ML-r²SCAN+rVV10 gives Al2 Sb1 Se4 (space group No. 204) a CBM effective mass of 1.70 m_e.
an ML model of the study of adsorption in HSE06 (starting from r²SCAN's structures) gives the (210) face of Sr-Mg-Cu-Pt compound SrMg2Cu9Pt6 (space group No. 123) a N adsorption energy (HSE06) of 0.59 eV.
ML-GGA-PBEsol gives Ti2MoPb (space group Fm-3m) a bulk modulus of 154 GPa.
ML-r²SCAN+rVV10 gives MgO(100) [Fm-3m]/Nb3Si2(100) [P4/mbm], lattice match 3 (remark: this method failed a lab check) a work of interfacial separation of 1.28 J/m².
ML-r²SCAN+rVV10 predicts that ScNbS4 (scandium niobium sulfide) (space group No. 12) has a Drude plasma frequency of 0.63 eV.
ML-r²SCAN predicts that a-W0.6Ti0.36Co0.04 (remark: a learned potential made the glass) has a gravimetric density of 13.44 g/cc.
ML-r²SCAN+U gives the Ac–Ba exchange defect in BaAcCrO4 (barium actinium chromium oxide) (space group No. 107) (charge: 0) a ΔE for site exchange of a nearby atom pair of -0.01 eV.
ML-r²SCAN gives a MgRh/BAs(110) Schottky junction a γ_int of 0.58 J/m².
ML-r²SCAN with HSE06 band edges gives an Er3Si5/ZnO(10-10) Schottky junction (remark: this method failed a lab check; 4f levels left out) a barrier height ΦBn of -0.40 eV.
ML-r²SCAN+rVV10 gives WN(0001) [P-6m2]/Ca4As2O(101) [I4/mmm], lattice match 3 (remark: this method failed a lab check) a work of interfacial separation of 2.43 J/m².
ML-r²SCAN+rVV10 predicts that melt-quenched amorphous Al0.43La0.37Ge0.2Ox (remark: a learned potential made the glass) has a per-atom formation energy of -3.15 eV per atom.
ML-r²SCAN gives the (101) face of Ti3O (titanium oxide) (space group No. 65) a work function Φ of 3.80 eV.
ML-r²SCAN gives C5H4INO (100) (space group No. 33) (from the bulk band edges) a VBM depth below vacuum of 5.78 eV.
ML-r²SCAN+rVV10 predicts that N28 Na1 Sc1 Si14 W6 (space group No. 146) has a ΔEf of -1.20 eV per atom.
ML-r²SCAN+rVV10 predicts that the (001) surface of NbInSb2S5 (space group C2/m) has a work function Φ of 4.97 eV.
ML-r²SCAN+rVV10 with HSE06 band edges gives DyH2(111) [Fm-3m]/MgO(100) [Fm-3m], lattice match 2 (remark: this method failed a lab check; 4f levels left out) a barrier height ΦBn of 2.57 eV.
ML-r²SCAN predicts that an isolated Ag solute atom in fcc Pd has an enthalpy of solution from the pure element of -0.01 eV.
ML-r²SCANh predicts that Bi8In7ScO24 (space group P1) has a ΔEf of -1.64 eV per atom.
an ML model of a learned potential predicts that melt-quenched amorphous Te0.41Ge0.31S0.28 has a specific mass of 4.36 g/cc.
ML-r²SCAN predicts that the Mg impurity in HCP Co at T = 700 K has a ΔG_seg at grain boundaries of -0.46 eV.
ML-r²SCAN+rVV10 predicts that Co1 Cu1 S4 Si1 (space group No. 74) has a CBM effective mass of 0.68 m_e.
ML-HSE06 with spin–orbit coupling predicts that In0.1875Al0.0625Ga0.75As/Al0.1875Ga0.8125As on InP(001) (remark: this method failed a lab check) has a ΔEc (second layer relative to the first layer) of 0.22 eV.
ML-r²SCAN gives Bi1 H1 Li18 Mg11 S39 Sn9 (space group No. 1) an ε∞ (r2SCAN) of 4.35.
ML-r²SCAN predicts that KBe4P3 (space group R-3m) has an ε∞ (r2SCAN) of 7.41.
ML-r²SCAN+rVV10 predicts that TaN(100) [Fm-3m]/BAs(110) [F-43m] (remark: this method failed a lab check) has a work of interfacial separation of 1.79 J/m².
ML-HSE06 with spin–orbit coupling predicts that InP/Hg0.375Zn0.625Te on InAs0.1875P0.8125(001) (remark: this method failed a lab check) has a ΔEc (second layer relative to the first layer) of 0.42 eV.
ML-r²SCAN predicts that the (110) face of Y7Zr4CrTe8 (yttrium zirconium chromium telluride) (space group No. 12) has a work function Φ of 3.25 eV.
ML-HSE gives the (111) surface of YCoB5O10 (space group P21/c) (from the bulk band edges) a VBM depth below vacuum of 7.40 eV.
ML-r²SCAN predicts that HfTaTi4W6 (space group P42/mnm) has a ΔEf of 0.01 eV per atom.
ML-r²SCAN+rVV10 gives BAs(110) [F-43m]/WSe2(0001) [P6_3/mmc] (remark: this method failed a lab check) a work of interfacial separation of 0.27 J/m².
ML-r²SCAN gives the Ni–Sn exchange defect in Au7 Ni7 Si1 Sn19 (space group No. 65) (charge: 0) a ΔE for site exchange of a nearby atom pair of 1.87 eV.
ML-r²SCAN+rVV10 predicts that Al2 F6 In2 Se1 (space group No. 84) has a CBM effective mass of 0.46 m_e.